Estimates, from a fitted model

ML-estimated average volume per atom [Å^3]:
LaGeS = 24
K5Tb4Si4O16F = 14.3
Os3C12Br2O12 = 18.2
P4/mbm Li2MgAg2 = 17.3
SrGe2(ON)2 = 14.3
Ca2Rb4GeH12 = 16.6
LiCaF3 = 11.1
VH6C3S4N2 = 13.6
Sr3RbNbO6 = 16.4
Pr5Si6Ni2 = 21
Sn7Te10 = 31
Sr2NiTeS6 = 23
SbBiPbS4 = 25
Na2PtS15 = 24
FeC2O6 = 12.1
Pd0.75Cu0.25 = 14.1
HoBi0.95Ag0.05O3 = 15.0
DyS3 = 21
BaSe2S3 = 28
AlTeNi = 19.5
orthorhombic NbAsSe (Immm) = 18.5
AgSb4O6F = 16.5
Na3GaTe3 = 31
HoInO4 = 12.3
CeTa5O14 = 12.5
CsPd4F13 = 14.6
Na3Cs3Fe2F12 = 16.6
Fe2Co3Mo2Se12 = 20
Re0.31W0.69O3 = 13.7
NaCaAsH12O10 = 9.6
As1.3P0.7O3 = 15.3
Sr1.6Ba0.4CeTaO6 = 15.1